Estimates, from a fitted model

This thesis concerns Mg3As2CoO9, which has an ML-estimated fundamental gap of 3.35 eV.
The ML-estimated band gap E_g of Eu₃Ca₄F₁₄ takes the value 4.44 eV.